ML-DFT (r2SCAN) gives AlH5Ra in C2 an electron effective mass m* of 0.54 mₑ.

ML-r2SCAN+U predicts that Al6As4Ni5O24 in C2/m has an electron effective mass m* of 0.49 mₑ.

ML-DFT (r2SCAN) predicts that F24KRb3Rh2Zn6 in C2/m has an electron effective mass m* of 17.5 mₑ.

ML-r2SCAN+rVV10 gives H44S4Si30 in P-1 an electron effective mass m* of 1.94 mₑ.

ML-r2SCAN+U gives BaF8Na2U in P1 an electron effective mass m* of 35 mₑ.

ML-DFT (r2SCAN) predicts that AlO6PtSb in P42nm has an electron effective mass m* of 0.69 mₑ.

ML-DFT (r2SCAN) predicts that AlCu4In3Se8 in P1 has an electron effective mass m* of 0.085 mₑ.

ML-r2SCAN+rVV10 gives C13H11NOTe in P21 an electron effective mass m* of 4.6 mₑ.

ML-r2SCAN+U gives Ba2Mn3(IrO3)6 in Pnnm an electron effective mass m* of 5.5 mₑ.

ML-DFT (r2SCAN) gives B10O22Tl4UZn2 in Cc an electron effective mass m* of 41 mₑ.

ML-r2SCAN+rVV10 gives BiK2Se2Te in C2/m an electron effective mass m* of 0.39 mₑ.

ML-HSE06 with spin-orbit coupling where it matters, over all directions gives ordered Hg0.25Zn0.75Se in I-42m an electron effective mass m* of 0.110 mₑ.